These calculated values have been blurred a little, so none is exact.

Within the approximate hybrid DFT (HSE06) approximation, the energy change on moving the impurity from bulk silicon to the interface for Br as an interstitial at the interface of Si0.5Ge0.5 on Si(111) (1.95×10¹⁴ per cm²) (remark: another sort of site lies lower; the alloy is an ordered stand-in) takes the value -0.24 eV.
For the interface segregation energy with respect to a bulk-like site in GaAs for Al- or Ga-site Mn at the Al0.25Ga0.75As-on-GaAs(001) interface (1.56×10¹⁴/cm²), the approximate DFT (r2SCAN) value is 0.1 eV.
The table lists the approximate DFT (r2SCAN) interface segregation energy with respect to a bulk-like site in In0.25Ga0.75As for Ga- or In-site Cd at the In0.25Ga0.75As-on-GaAs(001) interface (1.56×10¹⁴/cm²) as about 0.01 eV.
In this work, the interface segregation energy with respect to a bulk-like site in GaN for Sn in place of Al or Ga at the interface of Al0.25Ga0.75N on GaN(0001) (0.95×10¹⁴ per cm²) at the approximate DFT (r2SCAN) level is about 0.11 eV.
We consider Te in place of As at the interface of AlAs on GaAs(001) (0.78×10¹⁴ per cm²), for which the approximate DFT (r2SCAN) interface segregation energy with respect to a bulk-like site in GaAs is about 0.1 eV.
Within approximate hybrid DFT (HSE06), the interface segregation energy with respect to a bulk-like site in GaAs for As- or P-site Te at the In0.5Ga0.5P-on-GaAs(001) interface (1.56×10¹⁴/cm²) comes to about 0.02 eV.
Question: For the copper interstitial at the interface between In0.25Ga0.75N and the GaN(0001) substrate (0.95×10¹⁴/cm²), what is the interface segregation energy with respect to a bulk-like site in In0.25Ga0.75N in approximate DFT (r2SCAN)? Answer: 0.0 eV.
At the approximate hybrid DFT (HSE06) level, the interface segregation energy with respect to a bulk-like site in In0.5Al0.5As for Al- or In-site B at the In0.5Al0.5As-on-InP(001) interface (1.43×10¹⁴/cm²) is -0.14 eV.
